Estimates for ideal, clean interfaces

According to estimated r²SCAN+rVV10, TaS2 (0001) [P6_3/mmc] on a La2O3 (0001) [P-3m1] substrate (remark: this method failed a lab check: work of separation) has a W_sep of 0.7 J/m^2.

At the estimated r²SCAN+rVV10 level, NiAl (110) [Pm-3m] on a NbAs (103) [I4_1md] substrate shows a W_sep of 2.1 J/m^2.